A fitted model's guesses for materials that may not exist (not calculations):

Ti2CoPtSb2 (I-42d), Sb vacancy, in the growth that favours it most by ML-r2SCAN with HSE06 band edges (remark: further charges may be stable) -> defect formation energy at the valence band maximum (q = +2) 3.21 eV